Estimated by a model fitted to DFT

- HfH2(101)/Pd3Te2(010): ML-predicted r²SCAN+rVV10 work of separation 2 J m-2
- ZrB12(111)/TmMg(100): ML-predicted r²SCAN+rVV10 work of separation 4.4 J m-2
- LiPd(10-10)/Ta2C(0001): ML-predicted r²SCAN+rVV10 work of separation 4.2 J m-2
- film of Rh(001) on 4H-type SiC(11−20): ML-predicted r²SCAN+rVV10 (remark: this method failed its lab check) work of separation 4.3 J m-2
- P-43m Cu3VS4(110) on F-43m GaP(110): ML-predicted r²SCAN+rVV10 work of separation 1 J m-2
- monoclinic Ga2O3(100)/Na3AgO2(110): ML-predicted r²SCAN+rVV10 work of separation 1.2 J m-2
- C2/c BiO2(111) on I4/mmm Sr2TiO4(110): ML-predicted r²SCAN+rVV10 work of separation 1.5 J m-2
- LaBi(100)/TiS3(101): ML-predicted r²SCAN+rVV10 (remark: this method failed a lab check: work of separation) work of separation 0.7 J m-2
- P63/mmc Tc(10-10) on Im-3m Mo(100): ML-predicted r²SCAN+rVV10 work of separation 5 J m-2
- PtSi(101)/TiSb2(101): ML-predicted r²SCAN+rVV10 work of separation 2 J m-2
- Pd3Sn(111)/ScAlO3(110): ML-predicted r²SCAN+rVV10 (remark: this method failed a lab check: work of separation) work of separation 1 J m-2
- YH2(110)/RuAl(100): ML-predicted r²SCAN+rVV10 work of separation 3.3 J m-2
- Pnma PtGe(011) on Pbam PbZrO3(011): ML-predicted r²SCAN+rVV10 (remark: this method failed a lab check: work of separation) work of separation 1.3 J m-2
- Cu(100)/CuAu(001): ML-predicted r²SCAN+rVV10 work of separation 3.4 J m-2
- HfTe3(001)/cubic TaN(100): ML-predicted r²SCAN+rVV10 work of separation 1.2 J m-2
- LiTl(100)/hexagonal Co(10-10): ML-predicted r²SCAN+rVV10 work of separation 2.2 J m-2
- WN(10-10)/YCu5(0001): ML-predicted r²SCAN+rVV10 work of separation 2.9 J m-2
- BAs(110)/K2SnCl6(110): ML-predicted r²SCAN+rVV10 work of separation 0.5 J m-2
- R-3c Ni3C(10-14) on Immm V3B4(001): ML-predicted r²SCAN+rVV10 work of separation 5.3 J m-2
- YH2(111)/Mo(110): ML-predicted r²SCAN+rVV10 work of separation 2.6 J m-2
- Pm-3m TiRu(110) on F-43m ScPtSb(110): ML-predicted r²SCAN+rVV10 (remark: this method failed a lab check: work of separation) work of separation 3.8 J m-2
- KNdTe2(10-11)/La2Pd2O5(100): ML-predicted r²SCAN+rVV10 work of separation 0.9 J m-2
- Fm-3m PrH2(110) on P63/mcm Hf5Al3N(10-10): ML-predicted r²SCAN+rVV10 work of separation 1.8 J m-2
- CdSnP2(110)/Si3Ge(210) [diamond structure (310)]: ML-predicted r²SCAN+rVV10 work of separation 2 J m-2